Surrogate-model predictions for known or invented materials (not calculations):

With ML-r²SCAN, we obtain for HfK<sub>2</sub>GeO<sub>5</sub> (space group P4/nmm, No. 129) a valence-band hole effective mass of 2.1 m0.
With ML-r²SCAN, we obtain for ZnRaAsF (space group P4/nmm, No. 129) a valence-band hole effective mass of 0.6 m0.
With ML-r2SCAN+rVV10, we obtain for Ge<sub>11</sub>F<sub>13</sub>NO<sub>4</sub> (space group P-1, No. 2) a valence-band hole effective mass of 5 m0.
Calculations on Ca<sub>2</sub>Sr<sub>2</sub>As<sub>2</sub>O (space group I4/mmm, No. 139) with ML-r2SCAN+rVV10 yield a valence-band hole effective mass of 0.5 m0.
With ML-r2SCAN+rVV10, we obtain for ScTlSiSeS<sub>3</sub> (space group P2<sub>1</sub>2<sub>1</sub>2<sub>1</sub>, No. 19) a valence-band hole effective mass of 1.5 m0.
Calculations on MnNi<sub>3</sub>Na<sub>4</sub>O<sub>8</sub> (space group C2/m, No. 12) with ML-r2SCAN+U yield a valence-band hole effective mass of 3.2 m0.
With ML-r²SCAN, we obtain for CuZn7In16O32 (space group P-43m) a valence-band hole effective mass of 10 m0.
With ML-r2SCAN+rVV10, we obtain for Cs<sub>8</sub>Sb<sub>4</sub>Te<sub>3</sub>As<sub>18</sub> (space group Cm, No. 8) a valence-band hole effective mass of 1.9 m0.
With ML-r2SCAN+rVV10, we obtain for C<sub>14</sub>H<sub>12</sub>N<sub>4</sub>PbS<sub>2</sub> (space group C2/m, No. 12) a valence-band hole effective mass of 4 m0.
With ML-r²SCAN, we obtain for SnGa4S7 (space group Pmn21) a valence-band hole effective mass of 2.3 m0.
With ML-r2SCAN+U, we obtain for MoBi<sub>2</sub>O<sub>5</sub> (space group Pnma, No. 62) a valence-band hole effective mass of 1.8 m0.
Calculations on AgBaF<sub>5</sub> (space group C2/m, No. 12) with ML-r²SCAN yield a valence-band hole effective mass of 4 m0.